Crystal, Theory, Schottky barrier to the conduction band [eV]
Ga(010)–ZnWO₄(010) (wolframite type) interface, ML-r2SCAN+rVV10 with HSE06 band edges, 0.47
Cu(111)–In₂O₃(110) (bixbyite structure) interface, ML-r2SCAN+rVV10 with HSE06 band edges, 0.00
CuZn(110) on CaTiO3(001) (orthorhombic perovskite structure), ML-r2SCAN+rVV10 with HSE06 band edges, 0.27
Sr(111)–Hf-ended SrHfO₃(101) (orthorhombic perovskite type) interface, ML-r2SCAN+rVV10 with HSE06 band edges, 0.85
Ag(111) on SiO2(0001) (quartz structure), ML-r2SCAN+rVV10 with HSE06 band edges, 2.22
Cu(001)–LiGaO₂(010) (β-NaFeO2 type) interface, ML-r2SCAN+rVV10 with HSE06 band edges, 1.68
CuZn(110)–GeO₂(0001) (quartz structure) interface, ML-r2SCAN+rVV10 with HSE06 band edges, 0.50
Be(0001)–ZrO₂(100) (polar orthorhombic hafnia structure) interface, ML-r2SCAN+rVV10 with HSE06 band edges, 1.31
TiN(001)–SrMoO₄(112) (scheelite type) interface, ML-r2SCAN+rVV10 with HSE06 band edges, 0.49
Fe(110)–SrHfO₃(001) (orthorhombic perovskite type) interface, ML-r2SCAN+rVV10 with HSE06 band edges, 1.64
TiAl(101)–Ta₂O₅(111) (B-type pentoxide type) interface, ML-r2SCAN+rVV10 with HSE06 band edges, 0.59
Hf(0001)–SrO(001) (rock salt type) interface, ML-r2SCAN+rVV10 with HSE06 band edges, 0.64
Al₃Sc(111)–CuAlO₂(011̄2) (delafossite type) interface, ML-r2SCAN+rVV10 with HSE06 band edges, 1.52
Co(0001)–PbF₂(111) (fluorite type) interface, ML-r2SCAN+rVV10 with HSE06 band edges, 2.32
Mg(0001)–WO₃(1̄01) (monoclinic tungsten trioxide type) interface, ML-r2SCAN+rVV10 with HSE06 band edges, -0.12
CoAl(110)–GaN(101̄0) (wurtzite type) interface, ML-r2SCAN+rVV10 with HSE06 band edges, 1.34
Au(111)–LaPO₄(001) (monazite type) interface, ML-r2SCAN+rVV10 with HSE06 band edges, 4.02
Pd(001)–Ti-ended CaTiO₃(010) (orthorhombic perovskite type) interface, ML-r2SCAN+rVV10 with HSE06 band edges, 1.00
Os(0001)–BaWO₄(001) (scheelite type) interface, ML-r2SCAN+rVV10 with HSE06 band edges, 2.21
CuAu(101)–Sr-ended SrHfO₃(010) (orthorhombic perovskite type) interface, ML-r2SCAN+rVV10 with HSE06 band edges, 3.04
NiAl(110)–LiNbO₃(112̄0) (lithium niobate type) interface, ML-r2SCAN+rVV10 with HSE06 band edges, 0.75
Ag(111)–La₂SiO₅(1̄01) (X1 oxyorthosilicate type) interface, ML-r2SCAN+rVV10 with HSE06 band edges, 2.97
La(111)–Zr-ended SrZrO₃(010) (orthorhombic perovskite type) interface, ML-r2SCAN+rVV10 with HSE06 band edges, 0.67
Ni(111) on BaWO4(101) (scheelite structure), ML-r2SCAN+rVV10 with HSE06 band edges, 2.50
Rh(111)–CaF₂(111) (fluorite type) interface, ML-r2SCAN+rVV10 with HSE06 band edges, 4.21
Sb(0001) on V2O5(001) (shcherbinaite structure), ML-r2SCAN+rVV10 with HSE06 band edges, 0.54
Co(0001) on SnO(001) (litharge structure), ML-r2SCAN+rVV10 with HSE06 band edges, -0.29
CuAu(101)–La₂O₃(0001) (A-type sesquioxide type) interface, ML-r2SCAN+rVV10 with HSE06 band edges, 2.65
Cu(001)–Hf-ended SrHfO₃(010) (orthorhombic perovskite type) interface, ML-r2SCAN+rVV10 with HSE06 band edges, 2.38
Ni(001)–LaScO₃(010) (orthorhombic perovskite type) interface, ML-r2SCAN+rVV10 with HSE06 band edges, 3.09
Cu(001)–LiF(110) (rock salt type) interface, ML-r2SCAN+rVV10 with HSE06 band edges, 5.94
Rh(001)–Sr-ended SrHfO₃(101) (orthorhombic perovskite type) interface, ML-r2SCAN+rVV10 with HSE06 band edges, 2.73